Calculated results with some random noise added

Crystal  Symmetry  System  Method  Remark  Result
monoclinic HfO2  P21/c  Ti on Hf's site next to interstitial N  approximate HSE06  Ti_Hf–N_i(+5) may not be converged; Ti_Hf–N_i can rearrange into a lower defect  (5+/3+) level relative to the valence band maximum 0.39 eV
c-Si  -  Pt–H complex (Pt_Si–H_i)  approximate HSE06  -  (+/0) level relative to the valence band maximum 0.19 eV